Surrogate-model predictions

{"compound": "cubic TmTl(111)/rhombohedral InF₃(0001) stack", "method": "estimated r2SCAN+rVV10", "remark": "this method failed a lab check: work of separation", "work per unit area to separate the interface into two free surfaces [J/m^2]": 3.23}
{"compound": "tetragonal W₅Si₃(100)/tetragonal Zr₉S₂(001) stack", "method": "estimated r2SCAN+rVV10", "work per unit area to separate the interface into two free surfaces [J/m^2]": 4.19}
{"compound": "cubic LaRh₂(110)/rhombohedral ZnPtF₆(011̄2) stack", "method": "estimated r2SCAN+rVV10", "remark": "this method failed a lab check: work of separation", "work per unit area to separate the interface into two free surfaces [J/m^2]": 4.26}
{"compound": "Im-3m Nb(110) on Pnma PrScO3(001)", "method": "estimated r2SCAN+rVV10", "remark": "this method failed a lab check: work of separation", "work per unit area to separate the interface into two free surfaces [J/m^2]": 2.21}
{"compound": "R-3m B13C2(0001) on Pm-3m TaIr3(111)", "method": "estimated r2SCAN+rVV10", "work per unit area to separate the interface into two free surfaces [J/m^2]": 5}
{"compound": "cubic NaF(100)/tetragonal SrO₂(001) stack", "method": "estimated r2SCAN+rVV10", "work per unit area to separate the interface into two free surfaces [J/m^2]": 0.35}
{"compound": "Pm-3m ScPd3(100) on Pm-3m TiIr3(111)", "method": "estimated r2SCAN+rVV10", "work per unit area to separate the interface into two free surfaces [J/m^2]": 4.15}
{"compound": "hexagonal Sm(0001)/cubic ThN(111) stack", "method": "estimated r2SCAN+rVV10", "work per unit area to separate the interface into two free surfaces [J/m^2]": 3.07}
{"compound": "Ba(110) on TiO₂(110) (brookite structure)", "method": "estimated r2SCAN+rVV10", "remark": "this method failed a lab check: a work of adhesion's change between two substrates", "reversible work per unit area to separate the interface into two free surfaces [J/m^2]": 1.99}
{"compound": "cubic CoSi₂(110)/hexagonal NaO(101̄0) stack", "method": "estimated r2SCAN+rVV10", "remark": "this method failed a lab check: work of separation", "work per unit area to separate the interface into two free surfaces [J/m^2]": 2.55}
{"compound": "orthorhombic TaB(111)/monoclinic Cu₆Sn₅(001) stack", "method": "estimated r2SCAN+rVV10", "work per unit area to separate the interface into two free surfaces [J/m^2]": 3}
{"compound": "cubic ZrW₂(111)/orthorhombic Rb₂P₃(001) stack", "method": "estimated r2SCAN+rVV10", "remark": "this method failed a lab check: work of separation", "work per unit area to separate the interface into two free surfaces [J/m^2]": 0.71}
{"compound": "P6/mmm NdGa2(10-11) on Fm-3m Li2O(111)", "method": "estimated r2SCAN+rVV10", "remark": "this method failed a lab check: work of separation", "work per unit area to separate the interface into two free surfaces [J/m^2]": 0.72}
{"compound": "Fd-3m Ge(110) on P41212 SiO2(100)", "method": "estimated r2SCAN+rVV10", "work per unit area to separate the interface into two free surfaces [J/m^2]": 1.95}
{"compound": "hexagonal Ta₂GaC(0001)/tetragonal Ir₃Si(101) stack", "method": "estimated r2SCAN+rVV10", "work per unit area to separate the interface into two free surfaces [J/m^2]": 6.46}
{"compound": "trigonal Sb₂Te(0001)/tetragonal Mn₃Ga(001) stack", "method": "estimated r2SCAN+rVV10", "work per unit area to separate the interface into two free surfaces [J/m^2]": 1.69}
{"compound": "hexagonal MoP(101̄1)/rhombohedral PtCoO₂(0001) stack", "method": "estimated r2SCAN+rVV10", "work per unit area to separate the interface into two free surfaces [J/m^2]": 5.48}
{"compound": "Rh(111) on MoB₂(011̄2) (rhombohedral MoB₂ structure)", "method": "estimated r2SCAN+rVV10", "remark": "this method has passed no lab check, and failed one on pairs that react", "reversible work per unit area to separate the interface into two free surfaces [J/m^2]": 4.34}
{"compound": "hexagonal Be(0001)/trigonal AlPO₄(0001) stack", "method": "estimated r2SCAN+rVV10", "remark": "this method failed a lab check: work of separation", "work per unit area to separate the interface into two free surfaces [J/m^2]": 0.88}
{"compound": "hexagonal Mg(0001)/tetragonal NbRu(111) stack", "method": "estimated r2SCAN+rVV10", "work per unit area to separate the interface into two free surfaces [J/m^2]": 3.12}
{"compound": "monoclinic TaSb₂(201̄)/cubic MgO(100) stack", "method": "estimated r2SCAN+rVV10", "remark": "this method failed a lab check: work of separation", "work per unit area to separate the interface into two free surfaces [J/m^2]": 0.49}
{"compound": "trigonal Ni₂In₃(101̄0)/hexagonal Ho(101̄0) stack", "method": "estimated r2SCAN+rVV10", "work per unit area to separate the interface into two free surfaces [J/m^2]": 3.07}
{"compound": "orthorhombic YSi(111)/cubic AuZn(110) stack", "method": "estimated r2SCAN+rVV10", "work per unit area to separate the interface into two free surfaces [J/m^2]": 2.15}
{"compound": "rhombohedral HgIn(011̄2)/monoclinic Hf₂Te(001) stack", "method": "estimated r2SCAN+rVV10", "work per unit area to separate the interface into two free surfaces [J/m^2]": 1.13}
{"compound": "F-43m AlAs(110) on I-42d MgSiAs2(101)", "method": "estimated r2SCAN+rVV10", "work per unit area to separate the interface into two free surfaces [J/m^2]": 0.96}
{"compound": "trigonal SrMg₂Sb₂(0001)/rhombohedral RbErS₂(0001) stack", "method": "estimated r2SCAN+rVV10", "work per unit area to separate the interface into two free surfaces [J/m^2]": 0.22}
{"compound": "NiAl(110) on NbC(110) (rock salt structure)", "method": "estimated r2SCAN+rVV10", "remark": "this method has passed no lab check, and failed one on pairs that react", "reversible work per unit area to separate the interface into two free surfaces [J/m^2]": 3.33}
{"compound": "cubic CaF₂(111)/trigonal SrMg₂As₂(0001) stack", "method": "estimated r2SCAN+rVV10", "work per unit area to separate the interface into two free surfaces [J/m^2]": 0.51}
{"compound": "tetragonal Mo₂N(001)/hexagonal C(0001) stack", "method": "estimated r2SCAN+rVV10", "work per unit area to separate the interface into two free surfaces [J/m^2]": 0.75}
{"compound": "P63/mmc Ru2B3(10-10) on I-42m Cu2ZnGeSe4(101)", "method": "estimated r2SCAN+rVV10", "remark": "this method failed a lab check: work of separation", "work per unit area to separate the interface into two free surfaces [J/m^2]": 2.11}
{"compound": "Ag(001) on KBr(110) (rock salt structure)", "method": "estimated r2SCAN+rVV10", "remark": "this method failed a lab check: a work of adhesion's change between two substrates", "reversible work per unit area to separate the interface into two free surfaces [J/m^2]": 0.43}
{"compound": "cubic LiTl(110)/rhombohedral PtCoO₂(011̄2) stack", "method": "estimated r2SCAN+rVV10", "work per unit area to separate the interface into two free surfaces [J/m^2]": 2.27}